C2Co2La (Fddd, orthorhombic) was studied in ML-DFT-r2SCAN, where its absorptive part of the interband relative permittivity at 0.75 eV equals 28.2.